Estimated by a model fitted to DFT

At the surrogate r2SCAN+rVV10 level, a film of rhombohedral SrSn2As2(0001) on monoclinic NbTe2(10-1) shows a work per unit area to separate the interface into two free surfaces of 0.33 J m⁻².

According to surrogate r2SCAN+rVV10, a film of hexagonal YGa2(0001) on monoclinic Al2O3(100) (remark: this method failed a lab check: work of separation) has a work per unit area to separate the interface into two free surfaces of 0.89 J m⁻².

At the surrogate r2SCAN+rVV10 level, a film of scheelite CaWO4(112) on tetragonal TeO2(110) shows a work per unit area to separate the interface into two free surfaces of 0.75 J m⁻².

At the surrogate r2SCAN+rVV10 level, P63/mmc Mg(10-10) on Pnnm CrB4(001) shows a work per unit area to separate the interface into two free surfaces of 2.41 J m⁻².

According to surrogate r2SCAN+rVV10, a film of trigonal Ni2In3(0001) on C15 LuIr2(111) has a work per unit area to separate the interface into two free surfaces of 2.84 J m⁻².

According to surrogate r2SCAN+rVV10, a film of hexagonal Ti(0001) on WC-type ZrTe(11-20) has a work per unit area to separate the interface into two free surfaces of 2.78 J m⁻².

At the surrogate r2SCAN+rVV10 level, Cmcm YGe3(010) on Fm-3m VH2(111) shows a work per unit area to separate the interface into two free surfaces of 1.97 J m⁻².

According to surrogate r2SCAN+rVV10, Be(0001) bonded to polar orthorhombic hafnia-structured ZrO2(110) (remark: this method failed a lab check: a work of adhesion's change between two substrates) has a reversible work per unit area to separate the interface into two free surfaces of 1.58 J m⁻².

According to surrogate r2SCAN+rVV10, a film of hexagonal Hf5Ge3(10-11) on cubic MgAg(110) has a work per unit area to separate the interface into two free surfaces of 2.22 J m⁻².

According to surrogate r2SCAN+rVV10, Pm-3n Mo3Ga(111) on Cmcm TiSi2(010) has a work per unit area to separate the interface into two free surfaces of 4.42 J m⁻².

At the surrogate r2SCAN+rVV10 level, a film of hexagonal Ta2AlC(0001) on cubic InP(110) (remark: this method failed a lab check: work of separation) shows a work per unit area to separate the interface into two free surfaces of 3.01 J m⁻².

According to surrogate r2SCAN+rVV10, a film of C15 YRh2(111) on trigonal SrMg2Sb2(0001) (remark: this method failed a lab check: work of separation) has a work per unit area to separate the interface into two free surfaces of 2.3 J m⁻².

According to surrogate r2SCAN+rVV10, a film of rhombohedral Bi2GeTe4(0001) on cubic Ar(111) has a work per unit area to separate the interface into two free surfaces of 0.16 J m⁻².

At the surrogate r2SCAN+rVV10 level, a film of orthorhombic CoB(001) on hexagonal Ho(0001) shows a work per unit area to separate the interface into two free surfaces of 4.1 J m⁻².

According to surrogate r2SCAN+rVV10, P-6m2 ZrTe(10-11) on Pm-3m NdB6(111) has a work per unit area to separate the interface into two free surfaces of 1.94 J m⁻².

At the surrogate r2SCAN+rVV10 level, a film of hexagonal InN(11-20) on cubic Li2Se(110) shows a work per unit area to separate the interface into two free surfaces of 0.85 J m⁻².